formula & functional & remark & result \\
\hline
AgNbO3/AgSbO3 on KTaO3(001) & an ML model of a dielectric-dependent hybrid + spin-orbit coupling & this method failed a lab check & CBM of AgSbO3 relative to AgNbO3 -1.44 eV \\
KTaO3/LaAl0.5In0.5O3 on KTaO3(001) & an ML model of a dielectric-dependent hybrid + spin-orbit coupling & this method failed a lab check & CBM of LaAl0.5In0.5O3 relative to KTaO3 2.54 eV \\
interface of β-In0.25Ga1.75O3 with β-AlIn0.25Ga0.75O3 (substrate: β-Al0.25Ga1.75O3(010)) & an ML model of a dielectric-dependent hybrid + spin-orbit coupling & this method failed a lab check & CBM of β-AlIn0.25Ga0.75O3 relative to β-In0.25Ga1.75O3 0.87 eV \\
interface of β-AlGaO3 with β-Al0.75In0.25GaO3 (substrate: β-In0.5Ga1.5O3(010)) & an ML model of a dielectric-dependent hybrid + spin-orbit coupling & this method failed a lab check & CBM of β-Al0.75In0.25GaO3 relative to β-AlGaO3 -0.45 eV \\
interface of BiScO3 with K0.5Na0.5Ta0.25Nb0.75O3 (substrate: LaScO3(001)) & an ML model of a dielectric-dependent hybrid + spin-orbit coupling & this method failed a lab check & CBM of K0.5Na0.5Ta0.25Nb0.75O3 relative to BiScO3 -0.96 eV \\
interface of LaInO3 with SrHfO3 (substrate: BaSnO3(001)) & an ML model of a dielectric-dependent hybrid + spin-orbit coupling & this method failed a lab check & CBM of SrHfO3 relative to LaInO3 1.00 eV \\
Y0.5Bi0.5LuO3/La0.5Y0.5LuO3 on BaZrO3(001) & an ML model of a dielectric-dependent hybrid + spin-orbit coupling & this method failed a lab check & CBM of La0.5Y0.5LuO3 relative to Y0.5Bi0.5LuO3 1.74 eV \\
interface of Y0.5Bi0.5Ga0.25Lu0.75O3 with LaScO3 (substrate: NaSbO3(001)) & an ML model of a dielectric-dependent hybrid + spin-orbit coupling & this method failed a lab check & CBM of LaScO3 relative to Y0.5Bi0.5Ga0.25Lu0.75O3 0.92 eV \\
SrZrO3/AgNbO3 on CaTiO3(001) & an ML model of a dielectric-dependent hybrid + spin-orbit coupling & this method failed a lab check & CBM of AgNbO3 relative to SrZrO3 -2.43 eV \\
interface of BiAl0.75Lu0.25O3 with KTa0.5Sb0.5O3 (substrate: LaAl0.5Y0.5O3(001)) & an ML model of a dielectric-dependent hybrid + spin-orbit coupling & this method failed a lab check & CBM of KTa0.5Sb0.5O3 relative to BiAl0.75Lu0.25O3 0.98 eV \\
PbTiO3/K0.5Ag0.5NbO3 on BaZr0.75Sn0.25O3(001) & an ML model of a dielectric-dependent hybrid + spin-orbit coupling & this method failed a lab check & CBM of K0.5Ag0.5NbO3 relative to PbTiO3 -0.26 eV \\
interface of β-Al1.25Ga0.75O3 with β-Al0.75Ga1.25O3 (substrate: β-Al0.5Ga1.5O3(010)) & an ML model of a dielectric-dependent hybrid + spin-orbit coupling & this method failed a lab check & CBM of β-Al0.75Ga1.25O3 relative to β-Al1.25Ga0.75O3 -0.54 eV \\
KNbO3/PbTiO3 on NaTa0.5Sb0.5O3(001) & an ML model of a dielectric-dependent hybrid + spin-orbit coupling & this method failed a lab check & CBM of PbTiO3 relative to KNbO3 0.62 eV \\
interface of β-Al0.75Ga1.25O3 with β-Al1.25Ga0.75O3 (substrate: β-Al1.25Ga0.75O3(010)) & an ML model of a dielectric-dependent hybrid + spin-orbit coupling & this method failed a lab check & CBM of β-Al1.25Ga0.75O3 relative to β-Al0.75Ga1.25O3 0.55 eV \\
interface of LaAl0.25In0.75O3 with NaTaO3 (substrate: Ba0.5Sr0.5TiO3(001)) & an ML model of a dielectric-dependent hybrid + spin-orbit coupling & this method failed a lab check & CBM of NaTaO3 relative to LaAl0.25In0.75O3 -1.58 eV \\
interface of β-Al0.25In0.25Ga1.5O3 with β-In0.25Ga1.75O3 (substrate: β-In0.25Ga1.75O3(001)) & an ML model of a dielectric-dependent hybrid + spin-orbit coupling & this method failed a lab check & CBM of β-In0.25Ga1.75O3 relative to β-Al0.25In0.25Ga1.5O3 -0.16 eV \\
KTaO3/BiAlO3 on K0.5Na0.5TaO3(001) & an ML model of a dielectric-dependent hybrid + spin-orbit coupling & this method failed a lab check & CBM of BiAlO3 relative to KTaO3 -0.38 eV \\
interface of β-Al0.75Ga1.25O3 with β-Al1.5Ga0.5O3 (substrate: β-Al1.25In0.25Ga0.5O3(001)) & an ML model of a dielectric-dependent hybrid + spin-orbit coupling & this method failed a lab check & CBM of β-Al1.5Ga0.5O3 relative to β-Al0.75Ga1.25O3 0.67 eV \\
interface of SrTiO3 with LaGa0.5Sc0.5O3 (substrate: BaSn0.5Ge0.5O3(001)) & an ML model of a dielectric-dependent hybrid + spin-orbit coupling & this method failed a lab check & CBM of LaGa0.5Sc0.5O3 relative to SrTiO3 2.79 eV \\
interface of KTa0.5Nb0.5O3 with PbZr0.25Ti0.75O3 (substrate: Ba0.5Pb0.5HfO3(001)) & an ML model of a dielectric-dependent hybrid + spin-orbit coupling & this method failed a lab check & CBM of PbZr0.25Ti0.75O3 relative to KTa0.5Nb0.5O3 0.04 eV \\
interface of β-Al0.75In0.25GaO3 with β-Al1.25In0.5Ga0.25O3 (substrate: β-Al0.25In0.25Ga1.5O3(010)) & an ML model of a dielectric-dependent hybrid + spin-orbit coupling & this method failed a lab check & CBM of β-Al1.25In0.5Ga0.25O3 relative to β-Al0.75In0.25GaO3 -0.09 eV \\
interface of SrTiO3 with BaZr0.5Ti0.5O3 (substrate: SrSnO3(001)) & an ML model of a dielectric-dependent hybrid + spin-orbit coupling & this method failed a lab check & CBM of BaZr0.5Ti0.5O3 relative to SrTiO3 0.42 eV \\
interface of β-In0.25Ga1.75O3 with β-Al0.5In0.5GaO3 (substrate: β-Al1.5In0.25Ga0.25O3(001)) & an ML model of a dielectric-dependent hybrid + spin-orbit coupling & this method failed a lab check & CBM of β-Al0.5In0.5GaO3 relative to β-In0.25Ga1.75O3 0.11 eV \\
interface of BiInO3 with BaSnO3 (substrate: LaScO3(001)) & an ML model of a dielectric-dependent hybrid + spin-orbit coupling & this method failed a lab check & CBM of BaSnO3 relative to BiInO3 -1.37 eV \\
interface of PbHf0.25Ge0.75O3 with Ca0.5Pb0.5TiO3 (substrate: LaAl0.75Sc0.25O3(001)) & an ML model of a dielectric-dependent hybrid + spin-orbit coupling & this method failed a lab check & CBM of Ca0.5Pb0.5TiO3 relative to PbHf0.25Ge0.75O3 -0.34 eV \\
interface of β-Al0.5In0.5GaO3 with β-Al0.25Ga1.75O3 (substrate: β-In0.25Ga1.75O3(001)) & an ML model of a dielectric-dependent hybrid + spin-orbit coupling & this method failed a lab check & CBM of β-Al0.25Ga1.75O3 relative to β-Al0.5In0.5GaO3 0.11 eV \\
interface of β-Al0.75Ga1.25O3 with β-Al0.75In0.25GaO3 (substrate: β-Al0.25Ga1.75O3(010)) & an ML model of a dielectric-dependent hybrid + spin-orbit coupling & this method failed a lab check & CBM of β-Al0.75In0.25GaO3 relative to β-Al0.75Ga1.25O3 -0.28 eV \\
interface of Ba0.5Sr0.5HfO3 with KNbO3 (substrate: Ba0.5Pb0.5Sn0.5Ti0.5O3(001)) & an ML model of a dielectric-dependent hybrid + spin-orbit coupling & this method failed a lab check & CBM of KNbO3 relative to Ba0.5Sr0.5HfO3 -2.69 eV \\
interface of β-Ga2O3 with β-Al1.25Ga0.75O3 (substrate: β-Al0.25Ga1.75O3(001)) & an ML model of a dielectric-dependent hybrid + spin-orbit coupling & this method failed a lab check & CBM of β-Al1.25Ga0.75O3 relative to β-Ga2O3 1.12 eV \\
β-Al0.25In0.5Ga1.25O3/β-Al0.75Ga1.25O3 on β-Al0.25Ga1.75O3(−201) & an ML model of a dielectric-dependent hybrid + spin-orbit coupling & this method failed a lab check & CBM of β-Al0.75Ga1.25O3 relative to β-Al0.25In0.5Ga1.25O3 0.68 eV \\
interface of LaGa0.75Sc0.25O3 with SrHf0.5Ti0.5O3 (substrate: CaTiO3(001)) & an ML model of a dielectric-dependent hybrid + spin-orbit coupling & this method failed a lab check & CBM of SrHf0.5Ti0.5O3 relative to LaGa0.75Sc0.25O3 -1.95 eV \\
interface of β-AlIn0.25Ga0.75O3 with β-AlIn0.5Ga0.5O3 (substrate: β-Ga2O3(−201)) & an ML model of a dielectric-dependent hybrid + spin-orbit coupling & this method failed a lab check & CBM of β-AlIn0.5Ga0.5O3 relative to β-AlIn0.25Ga0.75O3 -0.33 eV \\